Learned estimates of DFT results (not calculations)

| Crystal | Space group | Method | Result |
|---|---|---|---|
| SnNb2O6 (tin niobate) | R3 | ML-r2SCAN | static dielectric constant κ 44 |
| ScRbSe2 | R-3m | ML-r2SCAN+rVV10 | isotopically pure average lattice thermal conductivity at 300 K (r2SCAN, BTE) 4 W/m-K |